Approximate values: calculated results with some random noise added.

In approximate PBE0, the complex binding energy for N(O)⁻¹ + Ti(Hf)⁰ → (N(O)–Ti(Hf))⁻¹ (energy cost of separating the pair) associated with N on O's site next to Ti on Hf's site in HfZrO4 (Pc, an ordered alloy) is 0.03 eV.
What does approximate r²SCAN give for the complex binding energy for Re(W)⁰ + H(i)⁰ → (Re(W)–H(i))⁰ (energy cost of separating the pair) of Re(W)–H(i) in 2H-tungsten diselenide (remark: the donor level of Re_W is probably too deep)? about 0.36 eV.
For Li(Zn)–N(Se) in ZnSe (zinc selenide) (remark: the host may rearrange around Li_Zn–N_Se(+1)), approximate HSE gives the complex binding energy for Fermi level at the valence band maximum (energy cost of separating the pair) as 0.47 eV.
Approximate HSE complex binding energy for Hf(Si)⁰ + N(O)⁺¹ + 3 h⁺ → (Hf(Si)–N(O))⁺⁴ (energy cost of separating the pair) for Hf(Si)–N(O) in low quartz (silica) (remark: the host may rearrange around Hf_Si–N_O(+4); Hf_Si–N_O(+4) may not be converged): about 1.74 eV.
The complex binding energy for Fermi level at the host's own trapped hole's level (energy cost of separating the pair) that approximate HSE assigns to Al(In)–Si(In) in c-indium(III) oxide (remark: the host may rearrange around Al_In–Si_In(+3)) is about 0.3 eV.
The approximate HSE value of the complex binding energy for Fermi level in the middle of the gap (energy cost of separating the pair) for Se(S)–V(Mo) in 2H-molybdenum disulphide is about 0.44 eV.
According to approximate PBE0, the complex binding energy for Ga(Al)⁰ + Li(Al)⁺¹ → (Ga(Al)–Li(Al))⁺¹ (energy cost of separating the pair) for Ga(Al)–Li(Al) in AlN (aluminum nitride) equals 0.32 eV.
The short answer is that the approximate r²SCAN complex binding energy for F(O)⁺¹ + Mg(Ti)⁻² → (F(O)–Mg(Ti))⁻¹ (energy cost of separating the pair) for F(O)–Mg(Ti) in rutile (titanium dioxide) (remark: sensitive to the host's soft mode) is 0.11 eV.
Entry for Ta(Hf)–N(i) in monoclinic hafnia (P21/c, monoclinic) (remark: Ta_Hf–N_i can rearrange into a lower defect; N_i(-3) can rearrange into a lower defect; the host may rearrange around N_i(-3); N_i can rearrange into a lower defect): approximate HSE complex binding energy for Fermi level at the conduction band minimum (energy cost of separating the pair) = about 0.35 eV.
Modelling C(O)–Sr(Hf) in ordered Hf0.5Zr0.5O2 (Pc, monoclinic, ordered mixed crystal) (remark: the host may rearrange around C_O–Sr_Hf(+2); the host may rearrange around C_O(+4)) with approximate PBE0, one finds that the complex binding energy for C(O)⁺⁴ + Sr(Hf)⁻² → (C(O)–Sr(Hf))⁺² (energy cost of separating the pair) is about 1.6 eV.
The short answer is that the approximate r²SCAN complex binding energy for F(O)⁺¹ + Hf(Al)⁺¹ → (F(O)–Hf(Al))⁺² (energy cost of separating the pair) for F on O's site next to Hf on Al's site in rhombohedral LaAlO3 (R-3c) is about -0.59 eV.
The approximate HSE complex binding energy for Fermi level in the middle of the gap (energy cost of separating the pair) for Hf on In's site next to Sn on Ga's site in InGaZnO4 (P2/m, an ordered alloy) (remark: Hf_In–Sn_Ga(+2) can rearrange into a lower defect) is 0.0 eV.
[approximate PBE0] The complex binding energy for Si(Hf)⁰ + Sr(Hf)⁰ → (Si(Hf)–Sr(Hf))⁰ (energy cost of separating the pair) for Si(Hf)–Sr(Hf) in ordered Hf0.5Zr0.5O2 (Pc, monoclinic, ordered mixed crystal) (remark: the host may rearrange around Si_Hf–Sr_Hf(0)) is about 1.43 eV.
As for Ti on Hf's site next to Y on Hf's site in HfSiO4 (I41/amd), the complex binding energy for Ti(Hf)⁰ + Y(Hf)⁰ → (Ti(Hf)–Y(Hf))⁰ (energy cost of separating the pair) with approximate PBE0 comes out at 0.2 eV.
The approximate HSE functional places the complex binding energy for O(S)⁰ + Ti(Mo)⁻¹ → (O(S)–Ti(Mo))⁻¹ (energy cost of separating the pair) for O(S)–Ti(Mo) in molybdenite (molybdenum disulphide) (P63/mmc, hexagonal) at 0.47 eV.
